Estimated by a model fitted to DFT

The 1NN complex of Ge substituting for Al with substitutional Ta on the Al site in alpha-Al2O3 in R-3c was studied in estimated HSE06 (remark: shallow levels aren't counted), where its depth of the +1/0 level below the CBM equals 2.88 eV. Cl at an interstitial site paired with interstitial H at nearest-neighbour distance in wurtzite AlN in P63mc was studied in ML-HSE06 (remark: shallow levels aren't counted), where its ε(+2/0) measured down from the conduction band edge equals 3.28 eV. Lu at a site normally held by Hf directly beside an interstitial N atom in polar orthorhombic HfO2 was studied in ML-estimated HSE06 (remark: shallow levels aren't counted), where its CBM-referenced depth of ε(+2/+1) equals 4.71 eV. Within surrogate HSE06, a Hf_Sn substitution next to interstitial fluorine in tetragonal rutile SnO2 (remark: shallow levels aren't counted) is found to have a transition level below conduction band (+1/0) of 2.45 eV. Within ML-HSE06, the first-neighbour pair formed by Ag at a site normally held by Si and substitutional Hf on the Si site in beta-Si3N4 (remark: shallow levels aren't counted) is found to have a 0/-1 thermodynamic level below the CBM of 4.89 eV. I on O's site next to Y on Si's site in alpha-quartz SiO2 in P3221 was studied in ML-predicted HSE06 (remark: shallow levels aren't counted), where its ε(0/-1) measured down from the conduction band edge equals 0.74 eV. Within surrogate HSE06, a complex of substitutional Y on the Si site and substitutional Mg on the C site at nearest-neighbour separation in zinc-blende SiC (remark: shallow levels aren't counted) is found to have a CBM-referenced depth of ε(+2/+1) of 1.65 eV. Within ML-predicted HSE06, a complex of a Zn atom occupying a Ti site and interstitial Ni in rutile TiO2 (remark: shallow levels aren't counted) is found to have a -1/-2 thermodynamic level below the CBM of 0.48 eV.